| Compound | Theory | Remark | Work of adhesion (capped at twice the metal surface energy) [J/m^2] |
|---|---|---|---|
| TiAl(101)/C54-type TiSi2(010) | ML-r²SCAN+rVV10 | this method failed a lab check | 3.4 |
| Au(111)/Pd2Si(10−11) | ML-r²SCAN+rVV10 | this method failed a lab check | 2.2 |
| W(110) on WO2(100) (tugarinovite structure) | ML-r²SCAN+rVV10 | this method failed a lab check | 2.8 |
| Pb(001)/brookite-type TiO2(001) | ML-r²SCAN+rVV10 | this method failed a lab check | 0.45 |
| TiN(001)/Hf-terminated SrHfO3(101) | ML-r²SCAN+rVV10 | this method failed a lab check | 1.7 |
| Ir(111)/TaB(111) | ML-r²SCAN+rVV10 | this method failed a lab check | 5 |
| Al(001)/ZrC(001) | ML-r²SCAN+rVV10 | this method failed a lab check | 2.2 |
| Al3Sc(111)/Zr-terminated Zr2SnC(0001) | ML-r²SCAN+rVV10 | this method failed a lab check | 3.1 |
| Cd(0001)/Ta2C(0001) | ML-r²SCAN+rVV10 | this method failed a lab check | 0.9 |
| Pb(001)/NaF(110) | ML-r²SCAN+rVV10 | this method failed a lab check | 0.32 |
| Cr(110)/TaSi2(0001) | ML-r²SCAN+rVV10 | this method failed a lab check | 4.5 |
| Ni(001)/Si-terminated Mo5Si3(110) | ML-r²SCAN+rVV10 | this method failed a lab check | 4.0 |
| Zn(0001)/TiSi-terminated Ti5Si3(0001) | ML-r²SCAN+rVV10 | this method failed a lab check | 1.1 |
| Li(110)/ε-TaN-type TaN(11−20) | ML-r²SCAN+rVV10 | this method failed a lab check | 1.1 |
| La(001)/Ta2O5(100) | ML-r²SCAN+rVV10 | this method failed a lab check | 1.7 |
| Al(001) on Si-ended Mo3Si(110) (A15 structure) | ML-r²SCAN+rVV10 | this method failed a lab check | 2.4 |
| Os(0001) on Bi2O3(−101) (bismite structure) | ML-r²SCAN+rVV10 | this method failed a lab check | 1.2 |
| Cu3Au(111)/KBr(110) | ML-r²SCAN+rVV10 | this method failed a lab check | 0.46 |
| Ir(111)/Zr-terminated ZrB2(0001) | ML-r²SCAN+rVV10 | this method failed a lab check | 6 |
| Ca(111)/KBr(110) | ML-r²SCAN+rVV10 | this method failed a lab check | 0.34 |
| Sr(111)/OsO2(110) | ML-r²SCAN+rVV10 | this method failed a lab check | 0.9 |
| La(111)/Ta-terminated ε-TaN-type TaN(0001) | ML-r²SCAN+rVV10 | this method failed a lab check | 1.7 |
| Au(001)/C-terminated Ti3AlC(001) | ML-r²SCAN+rVV10 | this method failed a lab check | 2.7 |
| Sb(0001)/corundum-type Al2O3(11−20) | ML-r²SCAN+rVV10 | this method failed a lab check | 0.35 |
| Pb(001)/MgAl2O4(001) | ML-r²SCAN+rVV10 | this method failed a lab check | 0.36 |
| Pd(111)/MgB2(10−11) | ML-r²SCAN+rVV10 | this method failed a lab check | 3.8 |
| CuZn(110)/N-terminated Ta2N(−12−11) | ML-r²SCAN+rVV10 | this method failed a lab check | 2.8 |
| Cu3Au(111)/B-terminated ScB2(0001) | ML-r²SCAN+rVV10 | this method failed a lab check | 3.3 |
| Au(111) on Y2SiO5(001) (X2 oxyorthosilicate structure) | ML-r²SCAN+rVV10 | this method failed a lab check | 0.8 |
| Hf(0001)/Pt-terminated PtCoO2(0001) | ML-r²SCAN+rVV10 | this method failed a lab check | 3.9 |
| Sn(100)/Si-terminated La2SiO5(010) | ML-r²SCAN+rVV10 | this method failed a lab check | 0.5 |
| Ir(001)/Nb2C(0001) | ML-r²SCAN+rVV10 | this method failed a lab check | 6 |